| formula | space group | case | theory | remark | result |
|---|---|---|---|---|---|
| Bi3O2S3 | #139 | Zn in an interstitial position | an ML model of the study of a defect (r2SCAN+rVV10, against HSE06's band edges) | further charges may be stable | mid-gap defect formation energy in the most favourable chemical-potential limit 1.7 eV |
| amorphous (In2O3)0.418(SiO2)0.539(TiO2)0.043 | - | - | ML-r2SCAN+rVV10 | a learned potential made the glass | density (d) 5.1 g/cc |
| SnNiHf | #189 | - | ML-DFT-r2SCAN | - | estimated VBM–CBM gap 0.0 eV |
| Zn4SeS3 | #215 | Zn interstitial migration, ion charge: 2, path: the easiest | ML-HSE06 on a learned potential's paths | - | E_mig 0.6 eV |
| Nb2PdSe7 homobilayer | - | - | ML-r2SCAN+rVV10 | this method failed a lab check | separation energy per unit area 0.35 J/m² |
| WVScO7 | #12 | - | ML-r2SCAN+rVV10, averaged at 300 K | - | average effective mass of holes 6 mₑ |
| Cd3Ga gate on a-HfO2 | - | - | ML-DFT-r2SCAN | a learned potential made the glass | work per unit area to separate the interface without relaxation 0.6 J/m² |
| NiZrLa2O6 | #148 | - | ML-r2SCAN+U | - | estimated VBM–CBM gap 4.0 eV |
| Nb4NaO8 | #8 | neutral O vacancy, O-rich | ML-DFT-r2SCAN | - | ΔEf 5.5 eV |
| GeNb2O6 | C2/c | - | ML-DFT-HSE06 | - | estimated VBM–CBM gap 2.8 eV |
| VLi5Si2O8 | #5 | - | ML-DFT-HSE06 | - | estimated VBM–CBM gap 3.4 eV |
| HgAgNaGeSe4 | #20 | - | ML-DFT-r2SCAN | without LO-TO splitting | ω_max(Γ) 287 1/cm |
| Al(100)/1L-SnSe2 junction | - | - | ML-r2SCAN+rVV10 | - | energy per unit area to separate the interface into unrelaxed slabs 5.9 J/m² |
| InW gate on a-ZrO2, interfacial oxygen 4.5 nm⁻² | - | - | ML-DFT-r2SCAN | a learned potential made the glass; this method failed a lab check | effective work function 4.3 eV |
| amorphous Ti55Ge30Zr15 oxide | - | - | ML-r2SCAN+rVV10 | a learned potential made the glass | density (d) 4.2 g/cc |
| NiTa4Hf2C4 | #63 | - | ML-r2SCAN+rVV10 | - | bulk modulus B0 256 GPa |
| trigonal BeF2(10-10) on orthorhombic Ca2Sn(001) | - | - | ML-r2SCAN+rVV10 | this method failed a lab check | work of separation per unit area 1.3 J/m² |
| Tl2InAsSe4 | I-4 | neutral Tl vacancy, Tl-rich | ML-r2SCAN+rVV10 | - | ΔEf 1.3 eV |
| Co82Zr12Hf6 glass | - | - | ML-DFT-r2SCAN | a learned potential made the glass | density (d) 9.1 g/cc |
| Zn3MgTe4 | #115 | - | ML-r2SCAN, quasi-harmonic to first order | - | average linear CTE at room temperature (r2SCAN) 8 10⁻⁶/K |
| PCu | P63/mmc | - | ML-r2SCAN+rVV10 | - | estimated VBM–CBM gap 0.0 eV |
| amorphous La66Mo20Zr11Ta3 oxide | - | - | ML-DFT-r2SCAN | a learned potential made the glass | static relative permittivity 23 |
| Li(110) bonded to LaOBr(001) | - | - | ML-r2SCAN+rVV10 with HSE06 band edges | - | n-type Schottky barrier height 0.5 eV |
| Si0.75Ge0.125Sn0.125/Si1−xGex (x = 0.125) heterojunction, strained to Si0.75Ge0.25 (001) | - | - | ML-HSE06 + spin-orbit coupling | this method failed a lab check | electron barrier from Si0.75Ge0.125Sn0.125 into Si0.875Ge0.125 -0.1 eV |